Read every value below as a machine-learned estimate of what the stated method would give, not as a calculation or measurement. Some random noise has been added.

The impurity-modified work of separation obtained with estimated r2SCAN for Ga(010) in contact with ZrO2(110) (polar orthorhombic hafnia structure) across an interface containing O at 10.8 atoms per nm² (remark: not checked against measurements) is 2.1 J/m².
Q: What is the estimated HSE06 binding energy (separated minus paired, all defects neutral) for the nearest-neighbour pair of Sn substituting for Si and Pd on the Ge sublattice in SiGe? A: 0.7 eV.
Question: For a single Pd interstitial at the TaGe2 (CrSi2 type)/Si(001) interface (remark: an idealized interface), what is the segregation energy (best interface site versus semiconductor bulk, negative values favour pile-up) in estimated r2SCAN? Answer: about -1.59 eV.
In this work, the segregation energy (dopant energy at the best interface site minus that inside the semiconductor) for Mn at an interstitial site at the buried interface of MoSi2 (MoSi2 type)-covered Ge(001) (remark: an idealized interface) at the estimated r2SCAN level is about -4.1 eV.
We report the estimated r2SCAN interfacial segregation energy (energy at the preferred interface site, taking the semiconductor interior as zero) for Bi at a site normally held by Ge located at the Ge(110)/Sc (hcp) boundary (remark: an idealized interface) as -0.8 eV.
The pair binding energy (neutral charge states, negative if unbound) that estimated HSE06 assigns to Ru at a site normally held by Si as a nearest neighbour of substitutional Ti in silicon is 1.3 eV.
Evaluating the defect-defect binding energy for a single Re atom replacing Si with the Ta interstitial as its nearest neighbour in silicon (remark: all defects neutral) with estimated HSE06 gives 2.4 eV.
